Formula	Space group	Functional	r2SCAN high-frequency relative permittivity
Na₈Ti₈S₃₁	No. 1	ML-r²SCAN	6.42